Machine-learning estimates, not calculations

monoclinic HfO2 (space group P21/c), Mg on Hf's site next to interstitial K by surrogate HSE (remark: shallow levels aren't counted) -> transition level above valence band (+1/-1) 1.05 eV
wurtzite AlN (space group P6₃mc, no. 186), vacancy-Li pair (V_Al–Liᵢ) by estimated HSE -> binding energy (positive if they attract) (v_Al(-2) + Li_i(+1) → v_Al–Li_i(-1)) 3.2 eV
sapphire (Al₂O₃), Fe-La pair (Fe_Al–La_Al) by estimated HSE -> binding energy (positive if they attract) (Fermi level at the conduction band's bottom) 0.44 eV
GaP (space group F-43m), N migration by the vacancy mechanism, zinc-blende, on P's site, paired with a vacancy of P, charge +1 by ML-predicted r²SCAN -> migration barrier 2.71 eV